All results below come from a machine-learned surrogate that estimates what the named method would give; none is a calculation or measurement. Some random noise has been added.

Here the pair binding energy for the nearest-neighbour configuration of the Se-on-Si substitution and Sr at a site normally held by Si in SiGe (F-43m) (remark: all defects neutral) is given by ML-estimated HSE06 as 1.11 eV.
In ML-estimated HSE06, the trapping energy (energy released when the neutral cluster binds one more neutral interstitial) associated with the Fe_i defect attached to a vacancy decorated with two C on adjacent substitutional sites in germanium is about 4.1 eV.
The ML-estimated HSE06 result for the binding energy of the 1NN complex of an interstitial Au atom with the B_i defect in SiGe, ordered as zinc blende (the real alloy is random) (remark: all defects neutral) is 1.8 eV.
What does ML-estimated HSE06 give for the neutral-pair binding energy (positive when the pair is more stable than its separate neutral parts) of a pair of adjacent defects in Ge comprising Sr on the Ge sublattice and C occupying one Ge site? 0.94 eV.
In the ML-estimated HSE06 description of Pt occupying one Ge site as a nearest neighbour of substitutional Ti in Ge, the binding energy (neutral pair relative to its separate neutral parts, positive if bound) is 0.77 eV.
[ML-estimated HSE06] The pairwise binding energy for the nearest-neighbour pair of Na on a host lattice site and an interstitial Li atom in silicon (remark: all defects neutral) is 1.7 eV.
For the pairing energy (isolated neutral defects minus neutral pair, positive if bound) of a pair of adjacent defects in SiGe comprising H on the Ge sublattice and the Be_Si substitutional defect, ML-estimated HSE06 yields 1.4 eV.
For a defect pair in germanium with Mn at a site normally held by Ge next to interstitial S, the binding energy (energy released when two neutral defects form a neutral pair) at the ML-estimated HSE06 level of theory is 0.87 eV.
The ML-estimated HSE06 functional places the pair stabilization energy (energy saved by combining two neutral defects into a neutral complex) for a single Nb atom replacing Si and O substituting for Si in adjacent positions in the Si (Fd-3m) lattice at 2.4 eV.
The neutral-pair binding energy obtained with ML-estimated HSE06 for SiGe (F-43m) containing W substituting for Ge and Se at a site normally held by Ge as nearest neighbours is 1.79 eV.
The short answer is that the ML-estimated HSE06 interstitial detachment energy (cost of moving the added interstitial far from the cluster, all species neutral) for a complex of one vacancy and three Zn on adjoining lattice sites in Si with F at an interstitial site attached is about 3.68 eV.
Density functional theory with ML-estimated HSE06 puts the neutral binding energy (referenced to the two isolated neutral defects, positive if pairing is favoured) for a single Bi atom replacing Ge next to a single Fe interstitial in germanium at 0.5 eV.
